# Estimates from a network trained on simulations for possibly hypothetical materials

According to ML-r2SCAN, SrZnO<sub>2</sub> (space group P3<sub>1</sub>21) has a shear modulus of 33.4 GPa.

According to ML-r2SCAN+rVV10, ThInSiSn<sub>3</sub>N<sub>4</sub> (space group Pm) has a shear modulus of 31.4 GPa.